Estimates, from a fitted model

For each compound: ML-estimated band-gap energy [electronvolts]; ML-estimated energy of formation [eV/atom]; ML-estimated static dielectric constant; ML-estimated incompressibility [gigapascals]; ML-estimated volume per atom [Å³]
Cu7GeSe5Pd: 0.92 -0.25 15.0 81 17.62
Zn0.92Cu0.08SO4: 3.71 -1.66 7.3 64 11.67
CsLaZnSe3: 2.82 -1.66 10.9 22.4 32.0
K2MnP2(Li2O)2: 1.31 -1.35 12.2 39.6 15.91
Rb8Pt3Br20: 1.76 -1.25 6.1 12.9 32.6
MgZnTe2: 2.70 -0.81 8.7 43.3 30.5
Cmme CaSc0.06Al0.94B3O7: 7.32 -3.07 10.4 189 8.52
Na2MnH9: 3.38 -0.06 6.6 21.8 9.71